Estimated by a model fitted to DFT

According to surrogate hybrid DFT (HSE06), Al on Cu's site next to N on O's site in Cu2O (Pn-3m) has an E_bind for (Al_Cu-N_O)^{+} formed from Al_Cu^{2+} + N_O^{-} (energy cost of separating the pair) of 1.68 eV.